ML-RPBE gives the (001) surface of Ge2NbO6 in P21/c an adsorption energy of atomic carbon at the GGA-RPBE level of 4.21 eV. ML-RPBE gives a (201)-oriented Zr3TiN4 surface in Cmmm, orthorhombic a ΔE_OOH* (RPBE) of 1.92 eV.